Machine-learning estimates for materials that may not exist (not simulated directly).

ML-r2SCAN meta-GGA run on Rb4Ti3C7 (Fdd2) (remark: without LO-TO splitting) finished: maximum zone-center phonon frequency (no LO-TO splitting) = 1641 cm⁻¹
ML-r2SCAN meta-GGA run on yttrium indium selenide (Y2InSe) (Cmcm), (100)-oriented surface finished: work function Φ = 3.3 eV
ML-r2SCAN meta-GGA run on VAl2Cd4Li5S12 (111) surface (P-4) finished: E_surf = 0.5 J/m^2
ML-r2SCAN meta-GGA run on copper tungsten sulfide (Cu2WS7) (Cm), neutral S monovacancy, S-rich growth conditions finished: formation energy E_f = 0.7 eV
ML-r2SCAN meta-GGA run on La2OSe2 (P21/c), oxygen–selenium anti-site defect pair, charge: 0 finished: close anti-site pair energy = 2.5 eV
ML-r2SCAN+rVV10 with HSE06 band edges run on platinum(111) (Fm-3m)/arsenic triselenide (010) (P21/c) stack (remark: this method failed a lab check) finished: ΦBn = 1.2 eV
ML-r2SCAN meta-GGA run on Cu2Zn5Ge2O11 (P4/mmm) (remark: without LO-TO splitting) finished: maximum zone-center phonon frequency (no LO-TO splitting) = 761 cm⁻¹
ML-r2SCAN+rVV10 with HSE06 band edges run on monolayer MoS2 on Mg(0001) (remark: this method failed a lab check) finished: ΦBn = 0.4 eV